Machine-learning estimates:

| Crystal | Symmetry | System | Theory | Remark | Result |
|---|---|---|---|---|---|
| monoclinic CaNiF4 | C2/c, no. 15 | - | ML-r²SCAN+U | - | logarithmic derivative of the magnetic moment with respect to volume -0.01 |
| FeNi(100) (P4/mmm) contact on BeSe(100) (F-43m) | - | - | ML-r²SCAN+rVV10 with HSE06 band edges | this method failed a lab check | p-type barrier height 1.35 eV |
| tetragonal CaAlGa2 | I4/mmm, no. 139 | - | ML-r2SCAN meta-GGA | - | reflectivity at the dip wavelength 60.9 % |
| orthorhombic Zr3SnC | Cmcm, no. 63 | - | ML-r2SCAN meta-GGA | - | universal anisotropy factor AU 0.46 |
| orthorhombic Bi2O2(SeO4) | P2_12_12, no. 18 | - | ML-HSE06 hybrid DFT | - | birefringence Δn 0.087 |
| tetragonal SmSn2Si2 | I4/mmm, no. 139 | - | ML-r2SCAN meta-GGA | - | Poisson's ratio (μ) 0.352 |
| monoclinic Sr5Eu2In6Bi6 | C2/c, no. 15 | - | ML-r²SCAN+rVV10 | - | ε2^inter(0.5 eV) 19.4 |
| tetragonal Ti7Si2 | P4/mbm, no. 127 | - | ML-r2SCAN meta-GGA | - | ε2^inter(0.75 eV) 52 |
| NiSe | P42/mnm | - | ML-r2SCAN meta-GGA | - | ε2^inter(2 eV) 10.6 |
| trigonal Sr3OS2 | P-3m1, no. 164 | - | ML-r²SCAN+rVV10 and r²SCAN | - | effective LO phonon energy ħω_LO 40.7 meV |
| InGaP2 | P-4m2 | P vacancy, in the growth that favours it most | ML-r²SCAN+rVV10 with HSE06 band edges | further charges may be stable | defect formation energy ΔHD,q (q = +1, EF = EV) 1.11 eV |
| orthorhombic Nb4AuAl | Cmmm, no. 65 | - | ML-r2SCAN meta-GGA | - | largest intraband plasma frequency 5.75 eV |
| monoclinic Y(HSeO3)(SeO3) | Cc, no. 9 | - | ML-r²SCAN+rVV10 and r²SCAN | - | highest infrared intensity among the vibrational modes 1644 km/mol |
| Pt3Sn(111) on ZrO2-ended BaZrO3(001) (cubic perovskite structure) | - | - | ML-r²SCAN+rVV10 | this method failed a lab check | adhesion work (no more than twice the surface energy of the metal) 1.20 J/m^2 |
| ScRhIn5 | P4/mmm | - | ML-r2SCAN meta-GGA | - | average imaginary part of the interband relative permittivity (800–2500 nm) 28.7 |
| Mn4Zn3In3Ga2Sn4 | P63/mmc | - | ML-r2SCAN meta-GGA | - | Fermi-surface rms average of vF 5.14 ×10⁵ m/s |